Surrogate-model predictions

ML-r2SCAN+rVV10 predicts that hexagonal Nb₂GaC(0001) on cubic RuTe₂(100) (remark: this method failed a lab check: work of separation) has a work of separation (WoS) of 2.83 J m-2.
ML-r2SCAN+rVV10 gives the diamond-structured C(111)/In(101) interface (remark: this method failed its lab check) an interfacial cleavage energy of 0.55 J m-2.
ML-r2SCAN+rVV10 predicts that hexagonal LaZn₅(0001) on hexagonal Nb₅N₆(0001) has a work of separation (WoS) of 2.71 J m-2.
ML-r2SCAN+rVV10 gives the K-terminated KMgF₃(001)/Zr(0001) interface (remark: this method failed a lab check: a work of adhesion's change between two substrates) an interfacial cleavage energy of 0.64 J m-2.
ML-r2SCAN+rVV10 gives cubic ScAl₃(100) on tetragonal TaRu(110) a work of separation (WoS) of 3.93 J m-2.
ML-r2SCAN+rVV10 gives Pmmn Cu3Al(100) on R-3m RbHoSe2(10-11) (remark: this method failed a lab check: work of separation) a work of separation (WoS) of 0.69 J m-2.
ML-r2SCAN+rVV10 predicts that TaN(101̄0) (P6̄m2) on rhombohedral LiRhO₂(101̄4) (remark: this method failed a lab check: work of separation) has a work of separation (WoS) of 3.07 J m-2.
ML-r2SCAN+rVV10 gives tetragonal Zr₂Ni(101) on W(110) (Pm3̄n) a work of separation (WoS) of 4.61 J m-2.
ML-r2SCAN+rVV10 gives cubic Au(111) on rhombohedral RbTbSe₂(101̄4) (remark: this method failed a lab check: work of separation) a work of separation (WoS) of 0.77 J m-2.
ML-r2SCAN+rVV10 gives orthorhombic TlF₃(010) on tetragonal PtS(110) a work of separation (WoS) of 1.28 J m-2.
ML-r2SCAN+rVV10 gives tetragonal NbGa₃(001) on orthorhombic Ag₃Sn(001) a work of separation (WoS) of 1.96 J m-2.
ML-r2SCAN+rVV10 gives cubic ScNi₂(100) on orthorhombic DyCl₃(021) (remark: this method failed a lab check: work of separation) a work of separation (WoS) of 1.21 J m-2.